Formula  Symmetry  Case  Method  Remark  Donor level (+1/0) above Ev [eV]
Ag3In3S14Se2Si7  I-4  Ag antisite on the In site  ML-HSE  further charges may be stable  0.28
GaN3Sc2  C2/c  N-site vacancy  ML-DD-RSH-CAM  further charges may be stable  2.33
O3SrZn2  Immm  Co dopant on a Zn site  ML-r²SCAN with HSE06 band edges  further charges may be stable  1.47
yttrium orthoscandate (YScO3)  Ibca  Zr dopant on a Sc site  ML-DD-RSH-CAM  further charges may be stable  5.92